Compound, Functional, Remark, Result
Ga₀.₉₃₇₅Al₀.₀₆₂₅As–MgTe₀.₁₈₇₅Se₀.₈₁₂₅ heterointerface on a (110) Zn₀.₅₇₅Cd₀.₄₂₅Se substrate, ML-HSE06 + SOC, this method failed a lab check, CBM of MgSe₀.₈₁₂₅Te₀.₁₈₇₅ relative to Al₀.₀₆₂₅Ga₀.₉₃₇₅As 0.85 eV
Sb(0001) on GaPO4(01−12) (berlinite structure), ML-r²SCAN+rVV10 with HSE06 band edges, -, n-type Schottky barrier 2.20 eV